Estimates for ideal, clean interfaces

| crystal | theory | remark | work of separation [J/m²] |
|---|---|---|---|
| Immm Na2PtO2(011) on P63mc AlN(10-10) | ML-predicted r2SCAN+rVV10 | - | 2.1 |
| monoclinic CuAl(001) deposited on rhombohedral Ge4As2Te7(0001) | ML-predicted r2SCAN+rVV10 | this method failed a lab check: work of separation | 1 |
| orthorhombic AlGaN2(110) [wurtzite (10-10)] deposited on tetragonal Ca2ZnN2(110) | ML-predicted r2SCAN+rVV10 | - | 1.4 |
| cubic LaNi2(100) deposited on cubic HoTl(100) | ML-predicted r2SCAN+rVV10 | - | 2.9 |
| tetragonal W5Si3(100) deposited on monoclinic ZnWO4(010) | ML-predicted r2SCAN+rVV10 | this method failed a lab check: work of separation | 1.6 |
| tetragonal Ti4O5(101) deposited on hexagonal Sr3GaN3(0001) | ML-predicted r2SCAN+rVV10 | this method failed a lab check: work of separation | 2.7 |
| tetragonal Mo2N(100) deposited on trigonal CaCd2As2(0001) | ML-predicted r2SCAN+rVV10 | this method failed a lab check: work of separation | 1.4 |
| cubic NdZn(100) deposited on cubic ThN(111) | ML-predicted r2SCAN+rVV10 | - | 2.4 |
| cubic CoSi(110) deposited on tetragonal PbF4(001) | ML-predicted r2SCAN+rVV10 | this method failed a lab check: work of separation | 2.4 |
| orthorhombic Ti2Se(100) deposited on cubic V3Ge(110) | ML-predicted r2SCAN+rVV10 | - | 4.1 |
| orthorhombic HfGe2(001) deposited on tetragonal AgAlTe2(110) | ML-predicted r2SCAN+rVV10 | this method failed a lab check: work of separation | 0.8 |
| orthorhombic Mo2C(101) deposited on tetragonal Ti5Si4(100) | ML-predicted r2SCAN+rVV10 | - | 4.5 |
| Tl(0001) on VN(001) (rock salt structure) | ML-predicted r2SCAN+rVV10 | this method has passed no lab check, and failed one on pairs that react | 0.9 |
| cubic V(110) deposited on cubic ScPt3(110) | ML-predicted r2SCAN+rVV10 | - | 5.3 |
| orthorhombic Bi2TeO6(010) deposited on cubic KMgF3(100) | ML-predicted r2SCAN+rVV10 | - | 1.1 |
| cubic VIr3(110) deposited on tetragonal Cr5B3(101) | ML-predicted r2SCAN+rVV10 | - | 5.6 |
| cubic LaH2(111) deposited on cubic Mo3Ge(111) | ML-predicted r2SCAN+rVV10 | - | 2.7 |
| cubic Y2C3(110) deposited on cubic Pt(111) | ML-predicted r2SCAN+rVV10 | - | 3.6 |
| hexagonal LaCu2(0001) deposited on tetragonal TaO2(100) | ML-predicted r2SCAN+rVV10 | - | 1.5 |
| hexagonal MoTe2(0001) deposited on orthorhombic Zn2SnO4(101) [spinel (111)] | ML-predicted r2SCAN+rVV10 | - | 0.6 |
| P63/mmc Na3As(0001) on Cmcm Ca3VN3(010) | ML-predicted r2SCAN+rVV10 | - | 0.8 |
| cubic Pt(100) deposited on orthorhombic PdF4(010) | ML-predicted r2SCAN+rVV10 | this method failed a lab check: work of separation | 2 |
| tetragonal HfO2(001) deposited on cubic Bi12GeO20(100) | ML-predicted r2SCAN+rVV10 | - | 1.5 |
| hexagonal TiB2(10-11) deposited on cubic TiN(100) | ML-predicted r2SCAN+rVV10 | - | 2 |
| trigonal TiTe2(0001) deposited on tetragonal HgCdTe2(100) [zincblende (110)] | ML-predicted r2SCAN+rVV10 | this method failed a lab check: work of separation | 0.2 |
| Ir(111) bonded to VSi2(0001) (C40 structure) | ML-predicted r2SCAN+rVV10 | this method has passed no lab check, and failed one on pairs that react | 5 |
| Pnma Cr3C2(001) on F-43m ZnTe(100) | ML-predicted r2SCAN+rVV10 | this method failed a lab check: work of separation | 1.9 |
| cubic CsAu(110) deposited on cubic ScNiBi(110) | ML-predicted r2SCAN+rVV10 | - | 1.2 |
| TiSi2(001) [Fddd] deposited on trigonal Ni2In3(01-11) | ML-predicted r2SCAN+rVV10 | - | 2.3 |
| cubic PtSn2(111) deposited on cubic KH(100) | ML-predicted r2SCAN+rVV10 | this method failed a lab check: work of separation | 0.6 |
| Ca(111) bonded to MoB2(01−12) (rhombohedral MoB2 structure) | ML-predicted r2SCAN+rVV10 | this method has passed no lab check, and failed one on pairs that react | 2.4 |
| P213 PtAl(110) on Pm-3m ScPt(110) | ML-predicted r2SCAN+rVV10 | - | 3.2 |